Within ML-r2SCAN+rVV10, OSeSr2 in R-3m, No. 166 (temperature: 300 K) is found to have a κL (isotopically pure) of 5.3 W/mK.